# Predictions of a model fitted to DFT (not simulated directly)

ML-r²SCAN with HSE06 band edges run on SrGa2O4 (P21/c), vanadium replacing strontium, in the growth limit that most favours this defect (remark: further charges may be stable) finished: E_form (EF at midgap) = 1.1 eV
ML-r²SCAN run on Pd2AuPb (P4/mmm) finished: predicted band gap = 0.0 eV
ML-HSE run on CdH3Cl2OF (P-3m1) finished: predicted band gap = 4.9 eV
ML-HSE run on C18H16Cl2N2O10 (P-1) finished: predicted band gap = 3.4 eV
ML-r²SCAN+rVV10 run on glassy GeZnOx (Ge:Zn = 85:15) (remark: a learned potential made the glass) finished: mass density = 4.0 g cm⁻³
ML-r²SCAN+U+rVV10 and HSE06 run on NaMo2(PO4)3 (P1) finished: electronic dielectric constant = 3.3
ML-r²SCAN+rVV10 with HSE06 band edges run on YPd3 (110) on top of ZrSiO4 (100) (remark: this method failed a lab check) finished: Ec − EF at the interface = 1.8 eV
ML-GGA-PBEsol run on Zr24Ti4VW9Se12N5 (I4mm) finished: modulus of rigidity (G) = 84 GPa
ML-r²SCAN+rVV10 run on Al (001) on ZrO2 (210) (polar orthorhombic hafnia structure) (remark: this method failed a lab check) finished: interface separation energy = 1.2 J m-2
ML-r²SCAN+rVV10 run on Sr4BeCdAs4 (P-3) (remark: without LO-TO splitting) finished: highest phonon wavenumber at q = 0 (without LO–TO splitting) = 484 cm-1
ML-r²SCAN run on Hf2Pd on AlP (110) finished: interface energy per unit area = 0.5 J m-2
ML-r²SCAN+rVV10 with HSE06 band edges run on InP (P63mc), missing indium atom, in the growth limit that most favours this defect (remark: further charges may be stable) finished: E_form (EF at midgap) = 2.8 eV
ML-r²SCAN with hybrid band edges run on amorphous Ga0.7Zr0.3O1.65 on GaAs (remark: a learned potential made the glass; this method failed a lab check) finished: electron injection barrier = 0.6 eV
ML-r²SCAN+rVV10 run on Sc40Ga7Bi16Sb (Pnma) finished: ΔHf = -0.7 eV per atom
ML-r²SCAN run on largely disordered NiLu on amorphous ZrO2 (remark: a learned potential made the glass; this method failed a lab check) finished: effective work function of the metal on the dielectric = 3.5 eV
ML-r²SCAN+rVV10 run on K (110) on Y2O3 (110) (bixbyite structure) (remark: this method failed a lab check) finished: interface separation energy = 0.5 J m-2